{"formula": "orthorhombic Cu₂ZnGeS₄", "sg": "Pmn2₁", "case": "Co atom occupying a Zn lattice site (Co_{Zn})", "xc": "ML-r²SCAN with HSE06 band edges", "remark": "further charges may be stable", "ε(+/0) − Ev [eV]": 0.0}
{"formula": "monoclinic SnGe₂Te₃", "sg": "Cm", "case": "interstitial Te (Teᵢ)", "xc": "ML-r²SCAN+rVV10 with HSE06 band edges", "remark": "further charges may be stable", "ε(+/0) − Ev [eV]": 0.1}
{"formula": "monoclinic SrCaSn(PO₄)₂", "sg": "P2₁/m", "case": "C atom occupying a P lattice site (C_{P})", "xc": "ML-HSE06", "remark": "further charges may be stable", "ε(+/0) − Ev [eV]": 1.4}
{"formula": "tetragonal Cs₂K₅O₂Cl₃", "sg": "I4/mmm", "case": "O vacancy (V_{O})", "xc": "ML-DD-RSH-CAM", "remark": "further charges may be stable", "ε(+/0) − Ev [eV]": 3.7}
{"formula": "triclinic SrSnO₃", "sg": "P1̄", "case": "interstitial O (Oᵢ)", "xc": "ML-DD-RSH-CAM", "remark": "further charges may be stable", "ε(+/0) − Ev [eV]": 2.2}
{"formula": "monoclinic HoTaSe₄", "sg": "C2/c", "case": "antisite Ta on the Ho sublattice (Ta_{Ho})", "xc": "ML-DD-RSH-CAM", "remark": "further charges may be stable; 4f levels left out", "ε(+/0) − Ev [eV]": 1.0}
{"formula": "cubic Zn₄P₆N₁₂Se", "sg": "I4̄3m", "case": "Al atom occupying a Zn lattice site (Al_{Zn})", "xc": "ML-HSE06", "remark": "further charges may be stable", "ε(+/0) − Ev [eV]": 5.1}
{"formula": "Ba2TiS4", "sg": "P21/m", "case": "Ta on Ti's site", "xc": "ML-HSE06", "remark": "further charges may be stable", "ε(+/0) − Ev [eV]": 2.8}
{"formula": "tetragonal AgCd₂InS₄", "sg": "I4̄2m", "case": "antisite Cd on the Ag sublattice (Cd_{Ag})", "xc": "ML-HSE06", "remark": "further charges may be stable", "ε(+/0) − Ev [eV]": 1.7}
{"formula": "triclinic Ba₂(Se₂O₅)(SeO₃)", "sg": "P1̄", "case": "interstitial Ba (Baᵢ)", "xc": "ML-HSE06", "remark": "further charges may be stable", "ε(+/0) − Ev [eV]": 2.9}
{"formula": "CuZn2InSe4", "sg": "I-42m", "case": "Sn on In's site", "xc": "ML-r²SCAN with HSE06 band edges", "remark": "further charges may be stable", "ε(+/0) − Ev [eV]": 1.3}
{"formula": "monoclinic H₂ZnSiTe₂Se₂", "sg": "C2", "case": "As atom occupying a Si lattice site (As_{Si})", "xc": "ML-HSE06", "remark": "further charges may be stable", "ε(+/0) − Ev [eV]": 0.9}
{"formula": "orthorhombic Th₂Se₅", "sg": "Pbcn", "case": "Ge atom occupying a Se lattice site (Ge_{Se})", "xc": "ML-r²SCAN with HSE06 band edges", "remark": "further charges may be stable", "ε(+/0) − Ev [eV]": 0.3}
{"formula": "monoclinic LaV₃O₉", "sg": "P2₁/m", "case": "H interstitial (Hᵢ)", "xc": "ML-r²SCAN with HSE06 band edges", "remark": "further charges may be stable", "ε(+/0) − Ev [eV]": 2.5}
{"formula": "rhombohedral NaSmO₂", "sg": "R3̄m", "case": "Mg atom occupying a Na lattice site (Mg_{Na})", "xc": "ML-r²SCAN+rVV10 with HSE06 band edges", "remark": "further charges may be stable; 4f levels left out", "ε(+/0) − Ev [eV]": 5.1}
{"formula": "tetragonal AgGaGeTe₄", "sg": "I4̄", "case": "Sr atom occupying an Ag lattice site (Sr_{Ag})", "xc": "ML-HSE06", "remark": "further charges may be stable", "ε(+/0) − Ev [eV]": 1.1}
{"formula": "triclinic Sb₂Te₃SI₂O₂₄", "sg": "P1̄", "case": "antisite Sb on the I sublattice (Sb_{I})", "xc": "ML-r²SCAN with HSE06 band edges", "remark": "further charges may be stable", "ε(+/0) − Ev [eV]": 1.2}
{"formula": "monoclinic Fr₆K₃TlBi₂S₁₅", "sg": "C2/m", "case": "Pb atom occupying a Tl lattice site (Pb_{Tl})", "xc": "ML-r²SCAN+rVV10 with HSE06 band edges", "remark": "further charges may be stable", "ε(+/0) − Ev [eV]": 1.1}
{"formula": "triclinic SnC₂NH₈I₃", "sg": "P1", "case": "antisite N on the H sublattice (N_{H})", "xc": "ML-r²SCAN with HSE06 band edges", "remark": "further charges may be stable", "ε(+/0) − Ev [eV]": 0.2}
{"formula": "orthorhombic Ba₂InSbN₄", "sg": "Pmn2₁", "case": "antisite In on the Ba sublattice (In_{Ba})", "xc": "ML-r²SCAN with HSE06 band edges", "remark": "further charges may be stable", "ε(+/0) − Ev [eV]": 1.6}
{"formula": "monoclinic GaAl₂P₃", "sg": "Cc", "case": "N atom occupying a Ga lattice site (N_{Ga})", "xc": "ML-HSE06", "remark": "further charges may be stable", "ε(+/0) − Ev [eV]": 0.8}
{"formula": "AgCd2AlS4", "sg": "I-42m", "case": "Si on Al's site", "xc": "ML-HSE06", "remark": "further charges may be stable", "ε(+/0) − Ev [eV]": 2.5}
{"formula": "Bi6TeO12", "sg": "R-3", "case": "C on O's site", "xc": "ML-r²SCAN+rVV10 with HSE06 band edges", "remark": "further charges may be stable", "ε(+/0) − Ev [eV]": 2.0}
{"formula": "cubic Cu₆SnWS₈", "sg": "F4̄3m", "case": "antisite S on the Cu sublattice (S_{Cu})", "xc": "ML-HSE06", "remark": "further charges may be stable", "ε(+/0) − Ev [eV]": 0.6}